Rough figures, taken from calculations and perturbed at random

c-Si, C at an interstitial site directly beside N at a site normally held by Si
functional: approximate HSE06
binding energy for all-neutral constituents: 3.18 eV

4H-SiC, interstitial O in the first coordination shell of Ga substituting for Si
functional: approximate HSE06
reaction energy gain for Ga_Si(0) + O_i(+1) → Ga_Si–O_i(+1): 1.43 eV

wurtzite AlN in P63mc, Ga-on-Al substitution and Ca at a site normally held by Al on neighbouring sites
functional: approximate HSE06
binding energy (positive if they attract) (Fermi level at mid-gap): -0.43 eV

α-Al2O3, N atom occupying an O site next to Zr in place of one Al atom
functional: approximate HSE06
charge-conserving binding energy for N_O(0) + Zr_Al(+1) → N_O–Zr_Al(+1): -0.4 eV